* amorphous Sr89B11 oxynitride with 20% N: ML-r2SCAN with HSE06's shift (remark: a learned potential made the glass; this method failed a lab check) predicted Tauc optical gap 2.75 eV
* K$_2$Co(WO$_3$)$_2$ (space group C2/m): ML-r2SCAN+U effective mass (holes) 3.6 mₑ
* CrSnSbS$_6$ (space group P4$_2$nm): ML-HSE06, on the structure from r2SCAN+U electronic dielectric constant 7.62
* amorphous Al$_{18.9}$Y$_{8.9}$Si$_{7.3}$La$_{3.5}$O$_{61.5}$: ML-r2SCAN meta-GGA (remark: a learned potential made the glass) predicted electronic gap counting tail states 4.35 eV
* α-cadmium monouranate: ML-r2SCAN+rVV10 B$_0$ 179 GPa
* Ca$_3$Ag$_4$Bi$_4$ (space group Immm): ML-HSEsol formation energy -0.48 eV atom⁻¹
* Sn$_4$Y$_3$N$_4$ (space group P$\bar{3}$m1), (0001)-oriented surface: ML-RPBE ΔE_H (RPBE) 0.08 eV
* AlAsF$_6$ (space group R$\bar{3}$): ML-r2SCAN+rVV10 shear modulus μ 35.1 GPa
* SmGe₃Te₆ (space group P1̄, triclinic): ML-r2SCAN+rVV10 formation energy -0.42 eV atom⁻¹
* Ga$_4$SeS$_4$O (space group P3c1), lithium at the gallium position: ML-DD-RSH-CAM (remark: further charges may be stable) (-/0) defect level above the top of the valence band 1.24 eV
* Fr2TlYF6 (space group Fm-3m): ML-r2SCAN meta-GGA predicted band gap E$_g$ 5.34 eV
* Ni$_3$CuGa (space group Cmcm), (100)-oriented surface: ML-r2SCAN meta-GGA work function φ 4.77 eV
* MnIr (space group I4$_1$/amd), Ir_Mn–Mn_Ir double antisite, charge: 0: ML-r2SCAN meta-GGA formation energy of a pair of neighbouring anti-site defects 1.12 eV
* CuZn(110)/monolayer BiOCl: ML-r2SCAN+rVV10 rigid work of separation 0.29 J/m²
* amorphous Ge65Sr19Al8La8 oxide: ML-r2SCAN meta-GGA (remark: a learned potential made the glass) E$_{form}$ -2.51 eV atom⁻¹
* Ra$_2$YRuO$_6$ (space group R$\bar{3}$m): ML-HSE06 hybrid DFT electronic dielectric constant 4.91